Estimated by a model fitted to DFT

Task: estimate the ML-HSE06 hybrid DFT result for N replacing O adjacent to Na replacing Hf in hafnia (HfO2) (space group Pca21, no. 29) (remark: shallow levels aren't counted).
Answer: acceptor level (1−/0) above E_v 2.48 eV